Surrogate-model predictions

Compound; Theory; Remark; Work of separation [J/m²]
rutile RuO2(101)/tetragonal WSi2(001) stack; ML-estimated r²SCAN+rVV10; -; 3.24
trigonal NiTe2(0001)/orthorhombic OsP2(001) stack; ML-estimated r²SCAN+rVV10; this method failed a lab check: work of separation; 1.35
Fm-3m Pt(110) on R-3m LiCoO2(10-14); ML-estimated r²SCAN+rVV10; this method failed a lab check: work of separation; 1.98
Im-3m Li(111) on P4/mmm TiAl(110); ML-estimated r²SCAN+rVV10; -; 1.78